* orthorhombic BLa3 in Pmmn: ML-PBEsol ρ(300 K) 164 micro-ohm cm
* (11-1) monoclinic LiHoCdP2 surface in P2/m: ML-r²SCAN E_surf 0.66 J/m2
* triclinic C22H28Cl6O2Sn2 in P-1: ML-r2SCAN+rVV10 effective mass of holes 6.7 m_0
* trigonal Ca2MnTa2O8 in P312: ML-r2SCAN+U effective mass of holes 14.5 m_0
* MnRu/a-Al2O3 interface: ML-r²SCAN (remark: a learned potential made the glass; this method failed a lab check) Φm,eff 4.43 eV
* trigonal Cd4Ta2O9 in P-3c1: ML-r²SCAN shear modulus 43.8 GPa
* LiCs2Ge3F12 in R-3m: ML-HSE06 estimated energy band gap 1.89 eV
* tetragonal Ni3P(110) contact on cubic Sc4C3(100): ML-r2SCAN+rVV10 with HSE06 band edges (remark: this method failed a lab check) n-SBH 0.90 eV
* monoclinic RaMg2Al2N4 in Cm: ML-r²SCAN static dielectric constant 15.2
* amorphous Ta54Ba37La9 oxide: ML-r2SCAN+rVV10 (remark: a learned potential made the glass) formation energy per atom -3.26 eV/atom
* Fm-3m AgCl(100) on P63/m Si3N4(10-10): ML-r2SCAN+rVV10 with HSE06 band edges band offset VBM(AgCl) − VBM(Si3N4) 0.24 eV
* orthorhombic Ti2TaN3 in Immm: ML-r²SCAN estimated energy band gap 0.00 eV